Task: estimate the ML-r²SCAN+rVV10 result for Ca3Pd4Sb4 [Immm, no. 71].
Answer: ε_2^inter(1.5 eV) 10.7

Q: What does ML-r2SCAN meta-GGA give for YAu2Zn2 [P4/nmm, no. 129]?
A: The ε_2^inter(1.5 eV) is 15.1.

Task: estimate the ML-r2SCAN meta-GGA result for Au2PdAl [Fmmm, no. 69].
Answer: ε_2^inter(1.5 eV) 21.0

Q: What does ML-r2SCAN meta-GGA give for Y6InFeIr [C2/c]?
A: The ε_2^inter(1.5 eV) is 22.3.

Task: estimate the ML-r2SCAN meta-GGA result for Ga2Rh3Zn6 [P-62m].
Answer: ε_2^inter(1.5 eV) 19.6

Q: What does ML-r2SCAN meta-GGA give for CaCo2GeAs [I4mm]?
A: The ε_2^inter(1.5 eV) is 16.5.

Q: What does ML-r2SCAN meta-GGA give for SrIr2Al9 [P6/mmm, no. 191]?
A: The ε_2^inter(1.5 eV) is 17.0.

Q: What does ML-r2SCAN meta-GGA give for Ti4Ir5Ga [P4/mmm, no. 123]?
A: The ε_2^inter(1.5 eV) is 17.0.

Task: estimate the ML-r2SCAN meta-GGA result for Sr6Ca3InSi5P3 [Pmm2, no. 25].
Answer: ε_2^inter(1.5 eV) 5.90

Task: estimate the ML-r2SCAN meta-GGA result for Y8Co6Ni9Au12 [Cm, no. 8].
Answer: ε_2^inter(1.5 eV) 28.9

Q: What does ML-r²SCAN+rVV10 give for Th4Bi2SbN2 [C2/m, no. 12]?
A: The ε_2^inter(1.5 eV) is 9.4.

Task: estimate the ML-r2SCAN meta-GGA result for Ti15V2C6N3 [I4/mcm, no. 140].
Answer: ε_2^inter(1.5 eV) 22.1

Task: estimate the ML-r2SCAN meta-GGA result for Sc2Ir2InMn3 [Cm, no. 8].
Answer: ε_2^inter(1.5 eV) 25.8

Q: What does ML-r2SCAN meta-GGA give for Sr5In9Ag22Pd4 [Immm, no. 71]?
A: The ε_2^inter(1.5 eV) is 18.3.

Task: estimate the ML-r2SCAN meta-GGA result for IrInSn2 [Cmcm, no. 63].
Answer: ε_2^inter(1.5 eV) 31.2

Q: What does ML-r2SCAN meta-GGA give for Ti3Cr8Ga [P3m1]?
A: The ε_2^inter(1.5 eV) is 43.9.

Task: estimate the ML-r2SCAN meta-GGA result for YIr4Al3 [P4/mmm].
Answer: ε_2^inter(1.5 eV) 20.7

Task: estimate the ML-r2SCAN meta-GGA result for Y2CuIn [P4/mmm].
Answer: ε_2^inter(1.5 eV) 21.2

Task: estimate the ML-r2SCAN meta-GGA result for Ca2La7AlRh5 [P4/mmm, no. 123].
Answer: ε_2^inter(1.5 eV) 20.5

Task: estimate the ML-r2SCAN meta-GGA result for Ti3Bi2O [Cmcm].
Answer: ε_2^inter(1.5 eV) 21.9

Q: What does ML-r2SCAN meta-GGA give for Pd2Cu7 [P-31m, no. 162]?
A: The ε_2^inter(1.5 eV) is 15.9.

Task: estimate the ML-r2SCAN meta-GGA result for LaPt3Zn2 [P6/mmm, no. 191].
Answer: ε_2^inter(1.5 eV) 22.0

Q: What does ML-r2SCAN meta-GGA give for TiNb2Al6 [P-1, no. 2]?
A: The ε_2^inter(1.5 eV) is 26.7.

Q: What does ML-r2SCAN meta-GGA give for LaNiPdSb2 [P4/nmm, no. 129]?
A: The ε_2^inter(1.5 eV) is 16.1.